| Crystal | Space group | Theory | Birefringence at 589 nm |
|---|---|---|---|
| lithium silver titanium selenide Li2Ag2TiSe4 | P4/mmm | ML-r2SCAN+rVV10 shifted to the HSE06 gap | 0.105 |
| bismuth protactinium selenide BiPaSe4 | P2/m | ML-r2SCAN+rVV10 shifted to the HSE06 gap | 0.72 |
| calcium yttrium titanium oxide Ca3Y2TiO8 | P21 | ML-r2SCAN shifted to the HSE06 gap | 0.037 |
| RbB2Ti2NbO10 | P4mm | ML-r2SCAN shifted to the HSE06 gap | 0.052 |
| Ba3SrMg2Te2O12 | R3m | ML-r2SCAN shifted to the HSE06 gap | 0.0055 |
| gallium chromium tungsten oxide GaCrWO6 | P42nm | ML-r2SCAN+U shifted to the HSE06 gap | 0.101 |
| Sr2CaP6O12 | I4/mmm | ML-r2SCAN+rVV10 shifted to the HSE06 gap | 0.107 |
| Ca4Si2O7F2 | P21/c | ML-r2SCAN shifted to the HSE06 gap | 0.0121 |
| Co3B2O6 | P32 | ML-r2SCAN+U shifted to the HSE06 gap | 0.027 |
| LuNHI | P3m1 | an ML model of an independent-particle absorption spectrum (r2SCAN, shifted to HSE06's gap) | 0.047 |
| ZnSnS2 | Pbca | an ML model of an independent-particle absorption spectrum (r2SCAN, shifted to HSE06's gap) | 0.170 |
| Sc2SeS2 | P-3m1 | ML-r2SCAN+rVV10 shifted to the HSE06 gap | 0.149 |
| intermetallic Rb2SrCdBi2 | Pmc21 | ML-r2SCAN+rVV10 shifted to the HSE06 gap | 0.38 |
| barium hafnium molybdenum oxide Ba4Hf5Mo5O18 | I4 | ML-r2SCAN+U shifted to the HSE06 gap | 0.51 |
| Sc2Mg3TeO9 | P63mc | ML-r2SCAN shifted to the HSE06 gap | 0.0215 |
| NaCeO5As | C2/c | ML-r2SCAN shifted to the HSE06 gap | 0.204 |
| Cr2SeSBr2 | Pmm2 | ML-r2SCAN+rVV10 shifted to the HSE06 gap | 0.82 |
| Mo5Fe3P2I3O23 | P4/nmm | ML-r2SCAN+U shifted to the HSE06 gap | 0.244 |
| rubidium copper niobium telluride RbCu2NbTe4 | Pna21 | ML-r2SCAN+rVV10 shifted to the HSE06 gap | 0.35 |
| lithium nickel indium fluoride Li2NiInF7 | Imma | ML-r2SCAN+U shifted to the HSE06 gap | 0.0155 |
| gold gallium oxide AuGa3O6 | P-1 | ML-r2SCAN shifted to the HSE06 gap | 0.31 |
| zinc gallium molybdenum oxide Zn2GaMoO5 | R3m | ML-r2SCAN+U shifted to the HSE06 gap | 0.056 |
| cesium lanthanum hafnium nitride Cs2La2Hf7N12 | C2/m | ML-r2SCAN shifted to the HSE06 gap | 0.31 |
| GaAlB4Cl2O8 | P-4 | ML-r2SCAN shifted to the HSE06 gap | 0.0180 |
| potassium yttrium bismuth sulfide K3YBi2S6 | C2/m | ML-r2SCAN shifted to the HSE06 gap | 0.31 |
| zinc oxide Zn11O12 | P-1 | ML-r2SCAN+U shifted to the HSE06 gap | 0.083 |
| Zn4Te3S | P-43m | ML-r2SCAN+rVV10 shifted to the HSE06 gap | 0.0156 |
| Sr2Na3B6O12F | P63/m | ML-r2SCAN shifted to the HSE06 gap | 0.060 |
| Rb2SeBr4Cl2 | I4/mmm | ML-r2SCAN+rVV10 shifted to the HSE06 gap | 0.39 |
| Li2PbGa2O6 | R-3 | ML-r2SCAN shifted to the HSE06 gap | 0.072 |
| C4H6CuI6Na2O4 | P2/c | ML-r2SCAN+rVV10 shifted to the HSE06 gap | 0.39 |
| C16H18N4K2O12Ti2 | P-1 | ML-r2SCAN+rVV10 shifted to the HSE06 gap | 0.32 |